Estimates, from a fitted model

# ML-estimated fundamental gap [electron-volts]; ML-estimated bulk modulus [GPa]
LaBiCl₆ is 3.84, 28
CaEu₂Se₄ is 1.41, 58
SrBiRu₃BrO₈ is 0.41, 110
HfZr₂S₆ is 1.73, 37
Ag₂ZnGeTe₄ [I4̄] is 0.85, 42
SmGe₃S₃AgSe₅ is 1.93, 35
Cs₂ZrCl₄Br₂ is 4.05, 13
CoZn0.28Cr1.72O4 is 2.74, 210